Task: estimate the ML-r2SCAN meta-GGA result for LuLiO2 in R-3m, #166.
Answer: hole effective mass 1.7 m0

Task: estimate the ML-HSE06 + spin-orbit coupling result for Si0.75Ge0.25/Si0.3125Ge0.6875 on Ge(110) (remark: this method failed a lab check).
Answer: Ev(Si0.75Ge0.25) - Ev(Si0.3125Ge0.6875) -0.2 eV

Q: What does an ML model of a dielectric-dependent hybrid + spin-orbit coupling give for the junction between SrHf0.5Zr0.5O3 and Pb0.5Ba0.5SnO3, pseudomorphic on Ba0.5Pb0.5SnO3(001) (remark: this method failed a lab check)?
A: The Ec(Ba0.5Pb0.5SnO3) - Ec(SrZr0.5Hf0.5O3) is -2.7 eV.

Task: estimate the ML-r2SCAN+rVV10 result for monolayer MoTe2 on Re(0001).
Answer: unrelaxed work of separation W_sep 1.4 J/m2

Q: What does ML-r2SCAN+rVV10 give for body-centered cubic tungsten(110) with a copper indium diselenide (101) overlayer (remark: this method failed a lab check)?
A: The work of interfacial separation is 2.6 J/m2.

Q: What does ML-r2SCAN meta-GGA give for Nd3La2SO4F5 in P-43m, #215?
A: The enthalpy of formation is -3.9 eV/atom.

Q: What does an ML model of a dielectric-dependent hybrid + spin-orbit coupling give for the junction between PbTi0.75Sn0.25O3 and NaSb0.75Ta0.25O3, pseudomorphic on KTaO3(001) (remark: this method failed a lab check)?
A: The Ev(PbSn0.25Ti0.75O3) - Ev(NaTa0.25Sb0.75O3) is 1.5 eV.

Task: estimate the ML-r2SCAN meta-GGA result for Sr2PdAlTe6 in P3m1.
Answer: enthalpy of formation -0.9 eV/atom

Q: What does ML-HSE06 hybrid DFT give for SbO2F in P3121, #152?
A: The enthalpy of formation is -1.5 eV/atom.

Q: What does ML-r2SCAN+rVV10 with HSE06 band edges give for Pm-3m NiAl(111) on P42/mnm ZnF2(100) (remark: this method failed a lab check)?
A: The n-type Schottky barrier height is 1.1 eV.

Q: What does ML-r2SCAN+rVV10 with HSE06 band edges give for P63/mmc Hf(0001) on I-42d AgAlSe2(101) (remark: this method failed a lab check)?
A: The n-type Schottky barrier height is 0.5 eV.

Q: What does ML-r2SCAN+rVV10 with HSE06 band edges give for the BaAu2P4(001)/thorium dioxide (111) interface?
A: The Ev(BaAu2P4) - Ev(ThO2) is 2.8 eV.

Q: What does ML-RPBE give for the (111) Ir8AgGa6Mn surface in I4/mmm, #139?
A: The hydrogen adsorption energy calculated with the RPBE functional is -0.6 eV.

Task: estimate the ML-r2SCAN meta-GGA result for Ta3Au on top of gallium nitride (0001).
Answer: interface energy 0.7 J/m2

Q: What does ML-r2SCAN+rVV10 give for SrCuScTe3 in Pnma?
A: The lattice contribution to the thermal conductivity at 300 K (directional average, single isotope per element, r2SCAN + BTE) is 1.4 W/mK.

Task: estimate the ML-r2SCAN+rVV10 result for the (021) ZnCeRbSe3 surface in Cmcm, #63.
Answer: ionization energy 3.5 eV